Output of a DFT surrogate for real and hypothetical materials (not simulated directly)

When Rh2P on ZnO(10-10) is calculated with ML-r2SCAN with HSE06 band edges (remark: this method failed a lab check), the Ec − EF at the interface is 0.1 eV. We ran ML-r2SCAN with HSE06 band edges on Rh2Sn on a ZnO(000-1) substrate (remark: this method failed a lab check) and found that its Ec − EF at the interface is 0.3 eV. We ran ML-r2SCAN with HSE06 band edges on Hf2Au on InGaP2(110) (remark: this method failed a lab check) and found that its Ec − EF at the interface is 0.7 eV. We ran ML-r2SCAN with HSE06 band edges on V2H on a GaSb(110) substrate (remark: this method failed a lab check) and found that its Ec − EF at the interface is 0.3 eV. We ran ML-r2SCAN with HSE06 band edges on ZrNi2Si2 on Ge(110) (remark: this method failed a lab check) and found that its Ec − EF at the interface is 0.5 eV. We ran ML-r2SCAN with HSE06 band edges on Ni2In on a 3C-SiC(001) substrate (remark: this method failed a lab check) and found that its Ec − EF at the interface is 0.7 eV. When Er5Si3 on a Si(110) substrate, with interfacial Mg is calculated with ML-r2SCAN with HSE06 band edges (remark: this method failed a lab check; 4f levels left out), the Ec − EF at the interface is 0.3 eV. When Zr3Si2 on AlN(0001) is calculated with ML-r2SCAN with HSE06 band edges (remark: this method failed a lab check), the Ec − EF at the interface is 2.2 eV. We ran ML-r2SCAN with HSE06 band edges on Ti3Pd5 on a Si(001) substrate, with interfacial Ba (remark: this method failed a lab check) and found that its Ec − EF at the interface is 0.4 eV. When WRh3 on an O-terminated diamond(111) substrate is calculated with ML-r2SCAN with HSE06 band edges (remark: this method failed a lab check), the Ec − EF at the interface is 3.7 eV. We ran ML-r2SCAN with HSE06 band edges on ScCo on an AlN(000-1) substrate (remark: this method failed a lab check) and found that its Ec − EF at the interface is 1.7 eV. We ran ML-r2SCAN with HSE06 band edges on Ta2AlC on an In2AsP(001) substrate (remark: this method failed a lab check) and found that its Ec − EF at the interface is -0.2 eV. We ran ML-r2SCAN with HSE06 band edges on Tm on AlN(0001) (remark: this method failed a lab check; 4f levels left out) and found that its Ec − EF at the interface is 2.2 eV. When LaPt2 on a ZnTe(110) substrate is calculated with ML-r2SCAN with HSE06 band edges (remark: this method failed a lab check), the Ec − EF at the interface is 0.9 eV. When Y5Si3 on an AlGaN2(000-1) substrate is calculated with ML-r2SCAN with HSE06 band edges (remark: this method failed a lab check), the Ec − EF at the interface is 1.9 eV. When TaCr2 on a c-BN(110) substrate is calculated with ML-r2SCAN with HSE06 band edges (remark: this method failed a lab check), the Ec − EF at the interface is 3.0 eV.